ML-HSE06 hybrid DFT predicts that S on Cl's site in AuCl (I41/amd) (remark: further charges may be stable) has a transition level above valence band (0/-1) of 1.05 eV.